ML-HSE06 gives SrMg5Se6 (No. 12) an ε_∞ of 5.75.
ML-r²SCAN predicts that Ni2Sb3O4F3 (No. 4) has a heat of formation of -1.61 eV per atom.
ML-r²SCAN predicts that a (100)-oriented surface of Cu2C3Te2 (No. 11) has a surface energy σ of 0.07 J/m2.
ML-PBEsol+U gives BaCaCo(AsO4)2 (P-1) (remark: without LO-TO splitting) a top zone-centre optical mode of 868 1/cm.
ML-r²SCAN+rVV10 predicts that Fm-3m MgO(100) on Fm-3m NaI(100) (remark: this method failed a lab check) has an ideal work of separation (W_sep) of 0.26 J/m2.
ML-r²SCAN predicts that a (110)-oriented surface of iron orthoniobate (No. 30) (from the bulk band edges) has an ionization potential of 7.54 eV.
an ML model of a learned potential gives amorphous Si57La43 oxynitride with 17% N a specific mass of 4.44 g/cm3.
ML-r²SCAN with HSE06 band edges gives interstitial S in ordered MgTe0.8S0.2 (No. 71) (growth conditions most conducive to defect formation) (remark: further charges may be stable) a defect formation enthalpy with the Fermi energy at midgap of 1.69 eV.
ML-r²SCAN+U predicts that Egyptian blue (calcium copper silicate) has an estimated E_g of 2.96 eV.
ML-r²SCAN with hybrid band edges predicts that Si with an a-Ta0.9Y0.1O2.4 overlayer (remark: a learned potential made the glass; this method failed a lab check) has a CBO (Ta0.9Y0.1O2.4 relative to Si) of 0.69 eV.
ML-r²SCAN+rVV10 gives Pd(BF4)F (No. 166) a shear modulus G of 16.4 GPa.
ML-HSE06+SOC gives the junction between Si and Si0.46875Ge0.53125 on a (110) Ge substrate (remark: this method failed a lab check) a ΔE_v (Si relative to Si0.46875Ge0.53125) of -0.27 eV.
ML-r²SCAN gives PrHg6 (P4/mmm) a plasma energy of 4.85 eV.
ML-r²SCAN with HSE06 band edges predicts that Y2Au on In2AsP(001) (remark: this method failed a lab check) has a barrier height Φ_Bn of -0.36 eV.
ML-r²SCAN gives a (101)-oriented surface of Ni3SnO4 (No. 166) an ionization potential of 4.41 eV.
ML-HSE06 gives C replacing P in Ca3Al2P4 (No. 15) (remark: further charges may be stable) an acceptor level (0/−) above E_v of 0.18 eV.
ML-r²SCAN predicts that Cs2Cu3Au3Se4 (No. 2) has a κ_L (avg., isotopically pure, 300 K, r2SCAN-BTE) of 0.37 W m-1 K-1.
ML-r²SCAN with HSE06's shift predicts that amorphous (SiO2)0.773(K2O)0.11(P2O5)0.061(B2O3)0.055 (remark: a learned potential made the glass; this method failed a lab check) has an estimated Tauc band gap of 7.00 eV.
ML-r²SCAN predicts that LaFe2SbIn (No. 107) has a plasma energy of 2.59 eV.
ML-r²SCAN+rVV10 gives amorphous Al53Si28Na19 oxide (remark: a learned potential made the glass) a tensile modulus of 87 GPa.
ML-r²SCAN gives a (100)-oriented surface of ScNiP (No. 62) a surface energy σ of 1.99 J/m2.
ML-r²SCAN+rVV10 with HSE06 band edges predicts that Fdd2 Ag2O3(010) on P21/c Pb2O3(100) has a ΔE_v (Ag2O3 relative to Pb2O3) of -0.34 eV.
ML-r²SCAN gives a (114)-oriented surface of Sr2Pt4Sb2P (No. 119) a fluorine adsorption energy calculated with the r²SCAN functional of -1.47 eV.
ML-r²SCAN predicts that crystalline Nb3ScC4 on top of a-HfO2, with 7 interfacial O atoms per nm² (remark: a learned potential made the glass; this method failed a lab check) has a WF_eff of 3.90 eV.
ML-r²SCAN gives Ba2Cu2Ag (No. 15) a shear modulus G of 11.8 GPa.
ML-RPBE predicts that a (110)-oriented surface of Ba2InEuO5 (No. 74) has an E_ads(S) from RPBE of -0.52 eV.
ML-r²SCAN+rVV10 predicts that Ba2BiSbTe5 (Pnma) has a heat of formation of -1.04 eV per atom.
ML-r²SCAN+rVV10 gives CdAs2(100)/ZrCl2(0001) (remark: this method failed a lab check) an ideal work of separation (W_sep) of 0.24 J/m2.
ML-r²SCAN predicts that a (100)-oriented surface of AgSe (No. 216) has a surface energy σ of 0.24 J/m2.
an ML model of a dielectric-dependent hybrid+SOC predicts that the junction between SrHf0.5Ti0.5O3 and CaHfO3 on a (001) LaAl0.5Ga0.5O3 substrate (remark: this method failed a lab check) has a ΔE_c (CaHfO3 relative to SrHf0.5Ti0.5O3) of 1.77 eV.
ML-HSE06 gives LiCe3GeS7 (No. 173) an estimated E_g of 3.01 eV.
ML-r²SCAN+rVV10 with HSE06 band edges predicts that Cmc21 BaZnF4(010) on F-43m BeTe(110) has a ΔE_v (BaZnF4 relative to BeTe) of -5.25 eV.